Properties predicted by machine learning for real and hypothetical materials (not calculations).

[ML-DFT (r2SCAN)] Hf6In4Cu5Rh5 [P6_3mc]: Young modulus = 144 GPa